Wherever a method is named below, the value is a machine-learned estimate of what it would give, not a calculation or measurement. Some random noise has been added.

As for the Ta(110)-on-Pd2Si(10-11) (Fe2P structure) interface carrying 11.7 B atoms per square nanometre (remark: this method has passed no lab check, and failed one on pairs that react), the impurity-modified work of separation with estimated r2SCAN+rVV10 comes out at about 2.94 J/m².
When the interface between CuAu(101) and rhombohedral oxyfluoride-type YOF(0001) containing S impurities at 7.3e14 cm⁻² (remark: this method failed a lab check: a work of adhesion's change between two substrates) is treated with estimated r2SCAN+rVV10, the work of separation after relaxation is 0.5 J/m2.
The value we adopt for the estimated r2SCAN work of adhesion (energy per area to part the interface into relaxed surfaces, leaving the impurity where the energy is lower) of the In(101)/Sr-ended SrVO3(001) (cubic perovskite structure) interface with a sheet density of 4.1e14 Mn atoms per cm² (remark: not checked against measurements) is about 0.8 J/m2.
Density functional theory with estimated r2SCAN+rVV10 puts the relaxed film-substrate work of separation for the Al(111)/V-ended aluminium diboride-type VB2(0001) boundary decorated with 9.7e14 atoms/cm² of N (remark: this method has passed no lab check, and failed one on pairs that react) at about 3.1 J/m².
If estimated r2SCAN is used for the Ba(110)/fluorite-type ThO2(111) interface with a sheet density of 6.6e14 Mg atoms per cm² (remark: not checked against measurements), the resulting relaxed work of adhesion is 0.5 J/m².
The entry for the Sn(100)/corundum-type Al2O3(0001) interface with 6.0 C atoms per square nanometre (remark: not checked against measurements) records the estimated r2SCAN work of separation (relaxed separated slabs minus the joined interface, per unit area, with the impurity on its preferred side) as 0.1 J/m².
According to estimated r2SCAN, the work of separation after relaxation for RuAl(110) in contact with MoC(10-10) (tungsten carbide structure) across an interface containing 2.7e14 Ti atoms per square centimetre (remark: not checked against measurements) equals about 2.69 J/m².
For TiAl(101) on X1 oxyorthosilicate-type La2SiO5(-101) with O at a dose of 1.2e15 cm^-2 between them (remark: not checked against measurements), estimated r2SCAN gives the relaxed adhesion energy (work per area to split the interface, minimized over which surface keeps the impurity) as 0.9 J/m2.
For the CoAl(110)-on-Mo-ended Mo3Si(001) (A15 structure) interface carrying an amount of B equivalent to 0.54 ML (remark: not checked against measurements), the estimated r2SCAN relaxed separation work is 3.6 J/m².
The interfacial work of separation (both surfaces relaxed, impurity retained by the one that binds it more strongly) obtained with estimated r2SCAN+rVV10 for a film of Mo(110) on Mo2C(101) (ζ-Fe2N structure) with H at 8.3 atoms per nm² at the interface (remark: this method has passed no lab check, and failed one on pairs that react) is 3.5 J/m².
At the estimated r2SCAN+rVV10 level, the relaxed separation work for Sn(100)/OsB2(210) (ruthenium diboride structure) with O at a coverage of 0.83 ML between film and substrate (remark: this method has passed no lab check, and failed one on pairs that react) is about 2.0 J/m².
